| Crystal | Space group | Theory | Result |
|---|---|---|---|
| SrMnIrAs2 | I-4m2 | ML-DFT (r2SCAN) | plasma energy ħω_p 2.35 eV |
| La2Pt2Si | Immm | ML-DFT (r2SCAN) | plasma energy ħω_p 3.09 eV |
| LiTaTe4 | P2/m | ML-r2SCAN+rVV10 | plasma energy ħω_p 2.87 eV |
| Fe2Ir9Rh | P4/mmm | ML-DFT (r2SCAN) | plasma energy ħω_p 4.25 eV |
| HfCuAg | P6_3/mmc | ML-DFT (r2SCAN) | plasma energy ħω_p 4.83 eV |
| CeFeGe2 | P2_1/m | ML-r2SCAN, from the Fermi surface | mean intraband plasma frequency 1.74 eV |
| Ba4Sr2Co3Sb9Pd12 | P-4m2 | ML-DFT (r2SCAN) | plasma energy ħω_p 2.68 eV |
| Pd3In2Au | P2_1/m | ML-DFT (r2SCAN) | plasma energy ħω_p 5.76 eV |
| TiPtCu2 | P2_1/m | ML-DFT (r2SCAN) | plasma energy ħω_p 3.41 eV |
| Gd2Co2Si2C | Cm | ML-DFT (r2SCAN) | plasma energy ħω_p 2.49 eV |
| BaYb4F12 | Im-3 | ML-DFT (r2SCAN) | plasma energy ħω_p 0.37 eV |
| Ho5Rh3 | P6_3/mcm | ML-r2SCAN, from the Fermi surface | mean intraband plasma frequency 2.38 eV |
| K7Li7Y5Te11Se22 | P4/mmm | ML-r2SCAN+rVV10 | plasma energy ħω_p 3.59 eV |
| Sr2GaIn2 | Amm2 | ML-DFT (r2SCAN) | plasma energy ħω_p 3.19 eV |
| HoRu2P2 | I4/mmm | ML-DFT (r2SCAN) | plasma energy ħω_p 4.40 eV |
| BaCaRh2Ge2 | P4mm | ML-r2SCAN+rVV10 | plasma energy ħω_p 2.86 eV |
| Sr6In3Ag10Hg3 | P2/m | ML-DFT (r2SCAN) | plasma energy ħω_p 3.40 eV |
| NiIrSbO6 | P-31c | ML-DFT (r2SCAN) | plasma energy ħω_p 0.97 eV |
| Sc3O2Se2 | R-3m | ML-DFT (r2SCAN) | plasma energy ħω_p 2.46 eV |
| V9SiTc2Sn | R3m | ML-DFT (r2SCAN) | plasma energy ħω_p 2.45 eV |
| La2Pd2Al3 | C2/m | ML-DFT (r2SCAN) | plasma energy ħω_p 3.59 eV |
| Sc4Ti12Bi5As3S2 | P2/m | ML-DFT (r2SCAN) | plasma energy ħω_p 1.78 eV |
| Ba3AgSb4 | Immm | ML-r2SCAN+rVV10 | plasma energy ħω_p 2.25 eV |
| Cu5Y | C2/m | ML-DFT (r2SCAN) | plasma energy ħω_p 5.39 eV |